Compound  Space group  Theory  Debye velocity [km/s]
Nb3ZrMn8  P3m1, #156  ML-r²SCAN  3.90
B7H8MnO7  P3221  ML-r2SCAN+rVV10  3.19
V2Mo2Rh  Cmcm, #63  ML-r²SCAN  3.63
La2Mo2O7  I4_1/a, #88  ML-r2SCAN+U  3.95